- 1L-BiOI/NbS2 interface: ML-r²SCAN+rVV10 ideal work of separation (unrelaxed) 0.25 J/m2
- 1L-MoSSe (Se side down)/Au(111) interface: ML-r²SCAN+rVV10 ideal work of separation (unrelaxed) 0.63 J/m2
- 1L-GaS/Ga(010) interface: ML-r²SCAN+rVV10 ideal work of separation (unrelaxed) 0.23 J/m2
- monolayer WSe2 on CuZn(110): ML-r²SCAN+rVV10 ideal work of separation (unrelaxed) 0.56 J/m2